# Values estimated by a neural network for known or invented materials

According to ML-r²SCAN, NbVCu2Si4 [P4mm] has a CIE 1976 lightness of 78.6.